Surrogate-model predictions

surrogate HSE06 predicts that a Ga substitutional on Zn adjacent to a Ba substitutional on Zn (Ga_Zn–Ba_Zn) in B4 ZnO has an Eb for neutral pair from neutral constituents (> 0 is attractive) of 0.09 eV.
ML-r2SCAN gives interstitial Ga (Gaᵢ) diffusion in β-Si₃N₄ (P6₃/m) (charge state +3) a migration barrier of 0.1 eV.
ML-predicted HSE06 predicts that the Zn–vacancy pair moving on the C sublattice in 3C-SiC (F4̄3m) (charge state -4) has a migration barrier of 4.4 eV.
surrogate HSE06 predicts that a native N interstitial adjacent to a C substitutional on N (Nᵢ–C_N) in wurtzite GaN (remark: shallow levels aren't counted) has a (0/−) acceptor level above the valence band of 2.98 eV.
surrogate HSE06 gives Y on Hf's site next to a vacancy of Hf in monoclinic HfO2 (P21/c) an Eb for Y_Hf⁻ + V_Hf⁺ ⇌ (Y_Hf-V_Hf)⁰ (> 0 is attractive) of 0.67 eV.
surrogate HSE06 gives Fe on Si's site next to P on Si's site in α-quartz SiO2 (P3221) (remark: shallow levels aren't counted) a (0/2−) transition level above the valence band of 6.72 eV.
estimated HSE06 gives a N-site vacancy adjacent to a W substitutional on B (V_N–W_B) in h-BN (P6₃/mmc) (remark: shallow levels aren't counted) a (−/2−) double acceptor level above the valence band of 5.33 eV.
ML-predicted HSE06 predicts that C on O's site next to interstitial O in beta-Ga2O3 (C2/m) has an Eb for C_O²⁺ + Oᵢ⁰ ⇌ (C_O-Oᵢ)²⁺ (> 0 is attractive) of 3.58 eV.